{"compound": "zirconium nickel silicide ZrNiSi", "space_group": "P4/nmm", "system": "neutral Si monovacancy (VSi), Si-rich", "method": "ML-r2SCAN", "formation enthalpy [eV]": 3.99}
{"compound": "amorphous SiO2/HfO2 with an oxide layer of 75% Nb and 25% Ge", "method": "ML-r2SCAN", "remark": "a learned potential made the glass; this method failed a lab check; the HfO2 is largely crystalline", "shift in threshold voltage [V]": -0.188}
{"compound": "Sr5S13P3", "space_group": "P63/m", "method": "ML-r2SCAN", "ΔE_f [eV per atom]": -1.39}
{"compound": "Cu4SnBi5BrO12", "space_group": "Cmcm", "method": "ML-r2SCAN+rVV10", "remark": "without LO-TO splitting", "highest-frequency Γ mode without LO–TO splitting [cm^-1]": 684}
{"compound": "dysprosium molybdenum oxide DyMoO", "space_group": "I41/amd", "method": "ML-r2SCAN", "unscreened plasma frequency [eV]": 3.94}
{"compound": "ZnZr7Y7La21P30", "space_group": "R-3m", "method": "ML-r2SCAN", "ΔE_f [eV per atom]": -1.64}
{"compound": "Sb2Te2S", "space_group": "R-3m", "method": "ML-r2SCAN+rVV10", "effective hole mass [m0]": 0.172}
{"compound": "Sc-Al-Ga compound ScAlGa", "space_group": "Pnma", "system": "(001)-oriented surface", "method": "ML-r2SCAN", "surface energy per unit area [J/m2]": 1.43}
{"compound": "K0.5Ag0.5NbO3/SrTiO3 heterojunction grown on KTaO3(001)", "method": "an ML model of a dielectric-dependent hybrid + spin-orbit coupling", "remark": "this method failed a lab check", "valence band offset of K0.5Ag0.5NbO3 with respect to SrTiO3 [eV]": 0.10}
{"compound": "zirconium tin sulfide ZrSn15S32", "space_group": "R-3m", "method": "ML-r2SCAN+rVV10", "effective hole mass [m0]": 1.39}
{"compound": "Co3ZnZr2Te2O7F10", "space_group": "P-1", "method": "ML-r2SCAN+U+rVV10 and HSE06", "static dielectric constant ε_0": 9.3}
{"compound": "gold calcium oxide Au3Ca2O7", "space_group": "I4/mmm", "system": "(001)-oriented surface", "method": "ML-r2SCAN", "electron work function [eV]": 6.33}
{"compound": "Y6GeTe5Pd2", "space_group": "Fm-3m", "method": "ML-r2SCAN", "estimated energy gap [eV]": 0.00}
{"compound": "tetragonal SnO2(100) on cubic ZnSe(111)B, coincidence cell 2", "method": "ML-r2SCAN+rVV10 with HSE06 band edges", "valence band offset of SnO2 with respect to ZnSe [eV]": -2.71}
{"compound": "monolayer PbI2 on a PdTe2 electrode", "method": "ML-r2SCAN+rVV10", "unrelaxed work of separation W_sep [J/m2]": 0.20}
{"compound": "indium gallium arsenide InGa2As3", "space_group": "Cc", "system": "vanadium-on-Ga substitution", "method": "ML-HSE06", "remark": "further charges may be stable", "charge-state transition level (0/-1) referenced to the VBM [eV]": 1.06}